Machine-learning estimates, not calculations

Task: estimate the surrogate hybrid DFT (HSE06) result for Al on Ga's site next to Be on Ga's site in zinc-blende GaP (F-43m).
Answer: E_bind (energy released on pairing) for EF = Ev + Eg/2 0.01 eV

Task: estimate the ML-hybrid DFT (HSE06) result for a nearest-neighbor Nb(Si)–Sn(Si) pair in quartz (silica) (No. 154).
Answer: E_bind (energy released on pairing) for n-type limit, EF = Ec -0.62 eV

Task: estimate the ML-hybrid DFT (HSE06) result for Cl on O's site next to Fe on Hf's site in HfSiO4 (I41/amd).
Answer: E_bind (energy released on pairing) for Cl(O)^{+} + Fe(Hf)^{+} -> (Cl(O)–Fe(Hf))^{2+} 0.2 eV

Q: What does ML-estimated hybrid DFT (HSE06) give for nitrogen interstitial migration in zirconium silicate (No. 141) (zircon-type, 1- charge state)?
A: The migration barrier is 1.41 eV.

Task: estimate the ML-estimated hybrid DFT (HSE06) result for a nearest-neighbor Se(Si)–V(C) pair in 3C-silicon carbide (No. 216) (remark: shallow levels aren't counted).
Answer: charge-state transition level (2+/+) referenced to the VBM 1.32 eV

Task: estimate the ML-predicted hybrid DFT (HSE06) result for a nearest-neighbor Ni(i)–Ni(i) pair in hexagonal germanium dioxide.
Answer: E_bind (energy released on pairing) for Ni(i)^{+} + Ni(i)^{+} -> (Ni(i)–Ni(i))^{2+} -0.18 eV

Task: estimate the estimated hybrid DFT (HSE06) result for Ti on W's site next to Ti on W's site in 2H-WSe2 (P63/mmc) (remark: shallow levels aren't counted).
Answer: charge-state transition level (−/2−) referenced to the VBM 0.54 eV

Task: estimate the estimated hybrid DFT (HSE06) result for a nearest-neighbor Fe(Al)–S(N) pair in wurtzite aluminum nitride.
Answer: E_bind (energy released on pairing) for Fe(Al)^{-} + S(N)^{+} -> (Fe(Al)–S(N))^{0} 1.2 eV

Q: What does ML-estimated hybrid DFT (HSE06) give for a nearest-neighbor Ta(In)–Be(i) pair in bixbyite indium oxide?
A: The E_bind (energy released on pairing) for neutral defects is -0.74 eV.

Task: estimate the ML-hybrid DFT (HSE06) result for a nearest-neighbor Se(Si)–F(i) pair in silicon-I.
Answer: E_bind (energy released on pairing) for Se(Si)^{+} + F(i)^{-} -> (Se(Si)–F(i))^{0} 1.09 eV

Task: estimate the ML-predicted DFT (r2SCAN) result for chromium interstitial migration in zinc oxide (No. 186) (wurtzite, 2+ charge state).
Answer: migration barrier 0.96 eV

Task: estimate the estimated hybrid DFT (HSE06) result for Zr on Al's site next to interstitial N in α-Al2O3 (R-3c) (remark: shallow levels aren't counted).
Answer: charge-state transition level (3+/2+) referenced to the VBM 0.91 eV

Q: What does surrogate hybrid DFT (HSE06) give for a nearest-neighbor F(S)–C(i) pair in molybdenite (molybdenum disulfide) (No. 194) (remark: shallow levels aren't counted)?
A: The charge-state transition level (0/−) under the CBM is 0.32 eV.

Task: estimate the ML-estimated hybrid DFT (HSE06) result for a nearest-neighbor Lu(Hf)–F(i) pair in o-hafnium oxide (No. 29) (remark: shallow levels aren't counted).
Answer: charge-state transition level (+/0) referenced to the VBM 0.7 eV

Q: What does surrogate hybrid DFT (HSE06) give for Lu migration by the interstitial mechanism in SnO2 (P42/mnm) (rutile, charge +3)?
A: The migration barrier is 1.53 eV.

Q: What does ML-hybrid DFT (HSE06) give for W migration by the interstitial mechanism in GaN (P63mc) (wurtzite, charge +1)?
A: The migration barrier is 1.19 eV.

Task: estimate the surrogate hybrid DFT (HSE06) result for a nearest-neighbor Cr(i)–Cr(i) pair in carbon (No. 227) (remark: shallow levels aren't counted).
Answer: charge-state transition level (3+/2+) referenced to the VBM 0.26 eV

Q: What does ML-hybrid DFT (HSE06) give for a nearest-neighbor Ca(Ga)–Cu(i) pair in monoclinic gallium oxide?
A: The E_bind (energy released on pairing) for Ca(Ga)^{0} + Cu(i)^{2+} -> (Ca(Ga)–Cu(i))^{2+} is 0.53 eV.

Q: What does surrogate DFT (r2SCAN) give for the selenium–vacancy pair moving on the oxygen sublattice in zirconia (No. 14) (monoclinic, neutral charge state)?
A: The migration barrier is 2.79 eV.

Q: What does ML-hybrid DFT (HSE06) give for In on Ge's site next to Pt on Ge's site in diamond-cubic Ge (Fd-3m)?
A: The E_bind (energy released on pairing) for neutral defects is 0.77 eV.

Task: estimate the ML-predicted hybrid DFT (HSE06) result for a nearest-neighbor Co(i)–O(i) pair in ordered Hf0.5Zr0.5O2 (No. 7) (alloy in an ordered configuration) (remark: shallow levels aren't counted).
Answer: acceptor ionization energy (0/−) 3.14 eV

Task: estimate the ML-predicted hybrid DFT (HSE06) result for Al on B's site next to As on B's site in BN (F-43m) (remark: shallow levels aren't counted).
Answer: charge-state transition level (0/2−) referenced to the VBM 5.56 eV

Task: estimate the ML-estimated hybrid DFT (HSE06) result for a nearest-neighbor K(i)–Mn(i) pair in A-lanthanum oxide (remark: shallow levels aren't counted).
Answer: charge-state transition level (4+/3+) referenced to the VBM 2.01 eV

Q: What does ML-estimated hybrid DFT (HSE06) give for a nearest-neighbor C(As)–Mg(Ga) pair in cubic gallium arsenide?
A: The E_bind (energy released on pairing) for C(As)^{-} + Mg(Ga)^{-} -> (C(As)–Mg(Ga))^{2-} is -0.15 eV.